Pnma LaLuO3(100) on P3121 GaPO4(0001) was studied in ML-r2SCAN+rVV10 with HSE06 band edges, where its VBO (LaLuO3 relative to GaPO4) equals 2.0 eV.
Within ML-r2SCAN+rVV10 with HSE06 band edges, K2PtS2 (011)/rhombohedral BaTiO3 (11-20) is found to have a VBO (K2PtS2 relative to BaTiO3) of 2.6 eV.
LuN (100)/Na2HgO2 (001) was studied in ML-r2SCAN+rVV10 with HSE06 band edges, where its VBO (LuN relative to Na2HgO2) equals 2.1 eV.
InSb (110)/rhombohedral Al2O3 (01-12) was studied in ML-r2SCAN+rVV10 with HSE06 band edges, where its VBO (InSb relative to Al2O3) equals 3.8 eV.
Within ML-r2SCAN+rVV10 with HSE06 band edges, BaMg2As2 (0001)/XeF2 (110) is found to have a VBO (BaMg2As2 relative to XeF2) of 2.2 eV.
ZnIn2Se4 (100)/PdClF (001) (P4/nmm) was studied in ML-r2SCAN+rVV10 with HSE06 band edges, where its VBO (ZnIn2Se4 relative to PdClF) equals 0.2 eV.
Within ML-r2SCAN+rVV10 with HSE06 band edges, ZnSnF6 (01-12)/trigonal GeO2 (10-10) is found to have a VBO (ZnSnF6 relative to GeO2) of -0.6 eV.
Within ML-r2SCAN+rVV10 with HSE06 band edges, P21/c TaON(100) on P3221 SiO2(10-10) is found to have a VBO (TaON relative to SiO2) of 2.0 eV.
BaF2 (110)/ThOS (001) was studied in ML-r2SCAN+rVV10 with HSE06 band edges, where its VBO (BaF2 relative to ThOS) equals -2.7 eV.
Fm-3m SrSe(100) on I-42m Cu2CdSiTe4(103), fit 2 was studied in ML-r2SCAN+rVV10 with HSE06 band edges, where its VBO (SrSe relative to Cu2CdSiTe4) equals -0.9 eV.
Sr3P2O8 (0001)/Ca4P2O (001) was studied in ML-r2SCAN+rVV10 with HSE06 band edges, where its VBO (Sr3P2O8 relative to Ca4P2O) equals -3.8 eV.
cubic GeTe (100)/InP (100), fit 2 was studied in ML-r2SCAN+rVV10 with HSE06 band edges, where its VBO (GeTe relative to InP) equals 1.0 eV.
BiFeO3 (11-20)/cubic CsPbBr3 (100) was studied in ML-r2SCAN+rVV10 with HSE06 band edges, where its VBO (BiFeO3 relative to CsPbBr3) equals -2.1 eV.
P-43m Cu3VSe4(100) on Pm-3m SrTiO3(110) was studied in ML-r2SCAN+rVV10 with HSE06 band edges, where its VBO (Cu3VSe4 relative to SrTiO3) equals 1.9 eV.
Within ML-r2SCAN+rVV10 with HSE06 band edges, Nd2O2Se (0001)/InGaZnO4 (11-20) (remark: 4f levels left out) is found to have a VBO (Nd2O2Se relative to InGaZnO4) of 1.7 eV.
GeSe (001)/AlN (11-20) was studied in ML-r2SCAN+rVV10 with HSE06 band edges, where its VBO (GeSe relative to AlN) equals 2.1 eV.